Estimated by a model fitted to DFT

1. monoclinic HfO2, first-neighbour pair formed by In substituting for Hf and a single Nb atom replacing Hf: ML-estimated HSE06 charge-neutral pair binding energy 3.52 eV
2. 4H-SiC, phosphorus substituting for silicon next to a V_C vacancy: ML-HSE06 (remark: shallow levels aren't counted) ε(+3/+2) measured down from the conduction band edge 2.47 eV
3. wurtzite ZnO, C on O's site next to Si on Zn's site: ML-estimated HSE06 defect-pair binding energy for C_O(0) + Si_Zn(+2) → C_O–Si_Zn(+2) 0.3 eV
4. Hf0.5Zr0.5O2 in hafnia's polar orthorhombic form, with Hf and Zr in alternate (001) planes, Ca on Hf's site next to Ga on Hf's site: ML-predicted HSE06 (remark: shallow levels aren't counted) energy of the +1/0 transition above the valence band top 0.72 eV
5. wurtzite BeO, N on O's site next to interstitial H: ML-HSE06 binding energy for all-neutral constituents 6.54 eV
6. wurtzite GaN, complex of P replacing a N atom and a Sn_Ga substitution: estimated HSE06 pair binding energy (P_N(0) + Sn_Ga(+1) → P_N–Sn_Ga(+1)) -0.06 eV
7. beta-gallium oxide in C2/m, vanadium in an interstitial position adjacent to Na in an interstitial position: ML-predicted HSE06 hybrid DFT pair binding energy ((Na_i–vanadium_i)^3+ from Na_i^1+ + vanadium_i^2+, positive means attraction) -0.58 eV
8. diamond cubic Si in Fd-3m, nearest-neighbour pair of Re on the Si sublattice and interstitial C: ML-HSE06 (remark: shallow levels aren't counted) ε(+1/0) above the valence band maximum 0.8 eV